Surrogate-model predictions

| formula | method | interfacial work of separation [J m-2] |
|---|---|---|
| tetragonal V3B2(201)/orthorhombic PtGe2(110) interface | ML-estimated r2SCAN+rVV10 | 3.19 |
| cubic LaSn3(110)/hexagonal Co(0001) interface | ML-estimated r2SCAN+rVV10 | 2.44 |